Formula  Space group  Functional  Modulus of rigidity (G) [GPa]
KCaBe2(BO3)2F  P63/m  ML-r²SCAN  51